Estimated by a model fitted to DFT

surrogate r²SCAN+rVV10 predicts that an orthorhombic CaAg(010)/tetragonal AgAlSe2(101) junction (remark: this method failed a lab check: work of separation) has an interfacial work of separation of 1.3 J/m².

surrogate r²SCAN+rVV10 predicts that a hexagonal Ru(0001)/D022 NbGa3(001) junction has an interfacial work of separation of 4.3 J/m².

surrogate r²SCAN+rVV10 gives an orthorhombic HfSi(001)/orthorhombic YF3(101) junction (remark: this method failed a lab check: work of separation) an interfacial work of separation of 0.9 J/m².

surrogate r²SCAN+rVV10 predicts that Pnma TiSi(001) on C2221 BaNb2O6(010) (remark: this method failed a lab check: work of separation) has an interfacial work of separation of 1.1 J/m².

surrogate r²SCAN+rVV10 predicts that a tetragonal MnGa(001)/rhombohedral KYS2(0001) junction (remark: this method failed a lab check: work of separation) has an interfacial work of separation of 0.2 J/m².

surrogate r²SCAN+rVV10 gives Fm-3m CoSi2(110) on Im-3m Cs(110) an interfacial work of separation of 1.2 J/m².

surrogate r²SCAN+rVV10 predicts that a hexagonal Co(10-10)/AlB2-type YSi2(11-20) junction has an interfacial work of separation of 3.2 J/m².

surrogate r²SCAN+rVV10 predicts that a tetragonal NbP(103)/tetragonal VNi3(112) junction has an interfacial work of separation of 3.9 J/m².

surrogate r²SCAN+rVV10 predicts that a face-centered cubic Ni(110)/rhombohedral Pt2Te3(0001) junction has an interfacial work of separation of 2.2 J/m².

surrogate r²SCAN+rVV10 gives Fm-3m SrF2(110) on Fm-3m Rb2Se(110) an interfacial work of separation of 0.6 J/m².

surrogate r²SCAN+rVV10 gives a tetragonal NbP(101)/orthorhombic ScGe2(021) junction an interfacial work of separation of 2.6 J/m².

surrogate r²SCAN+rVV10 gives a B2 PrMg(110)/palmierite-type Ba3V2O8(0001) junction (remark: this method failed a lab check: work of separation) an interfacial work of separation of 0.6 J/m².

surrogate r²SCAN+rVV10 predicts that a TiSi2(021) [Cmcm]/rhombohedral RbLuO2(10-14) junction (remark: this method failed a lab check: work of separation) has an interfacial work of separation of 1.1 J/m².

surrogate r²SCAN+rVV10 gives a hexagonal YCu5(10-10)/tetragonal PtS(101) junction (remark: this method failed a lab check: work of separation) an interfacial work of separation of 2.9 J/m².

surrogate r²SCAN+rVV10 predicts that a CaFe2O4-type SrIn2O4(101)/hexagonal CdS(11-20) junction has an interfacial work of separation of 0.6 J/m².

surrogate r²SCAN+rVV10 gives a tetragonal Ir3Si(101)/bcc Mo(100) junction an interfacial work of separation of 5.2 J/m².